Learned estimates of DFT results for possibly hypothetical materials (not calculations).

Formula	Space group	System	Method	Remark	Result
SnNa2Te2S	Cmc2_1	Al_Sn	ML-r²SCAN with HSE06 band edges	further charges may be stable	transition level above valence band (0/-1) 0.69 eV
Cd5Se4S	R3m	Va_Cd (q = 0), under cadmium-rich conditions	ML-r²SCAN+rVV10	-	formation energy 3.60 eV
CdTe/Zn0.3125Mg0.6875Te on CdS0.25Te0.75(001)	-	-	ML-HSE06 with spin–orbit coupling	this method failed a lab check	hole barrier from the first layer into the second 0.53 eV
Sr5As2O2	P4/mmm	-	ML-r²SCAN+rVV10	-	static dielectric constant 24.5
NiAl (110)/Bi2O3 (−101)	-	-	ML-r²SCAN+rVV10	this method failed a lab check	work of separation 1.03 J/m²
La4Sr3O9	R3	F_O	ML-r²SCAN with HSE06 band edges	further charges may be stable	transition level above valence band (0/-1) 4.74 eV
non-crystalline Ga67As22Ge11	-	-	ML-HSE	a learned potential made the glass	estimated gap without tail states 1.86 eV
trigonal TiSe2 (0001) on top of cubic GaAs (100)	-	-	ML-r²SCAN+rVV10 with HSE06 band edges	this method failed a lab check	electron barrier 1.43 eV
HoSbTe3	R3m	(11-20) surface, from the bulk band edges	ML-HSE	4f levels left out	ionization energy 4.99 eV
β-(Al0.25Ga0.75)2O3/β-AlIn0.5Ga0.5O3 heterojunction, (−201) orientation, at the in-plane lattice constant of β-In0.25Ga1.75O3	-	-	an ML model of a dielectric-dependent hybrid with spin–orbit coupling	this method failed a lab check	hole barrier from the first layer into the second -0.13 eV
ScAl3O6	P-3m1	(0001) surface, from the bulk band edges	ML-r²SCAN	-	ionization energy 7.97 eV
CoSn3O4	I4/mmm	-	ML-HSE	-	formation energy -1.10 eV per atom
Pd9CoY2Ge2	I4/mmm	-	ML-r²SCAN	-	formation energy -0.65 eV per atom
double-layer ScAgP2S6	-	-	ML-r²SCAN+rVV10	this method failed a lab check	work of separation 0.242 J/m²
ZnMg3O4	P-43m	Li_Mg	ML-HSE	further charges may be stable	transition level above valence band (0/-1) 1.09 eV
Cu3Sb2	I4/mmm	-	ML-r²SCAN+rVV10	-	plasma frequency 7.20 eV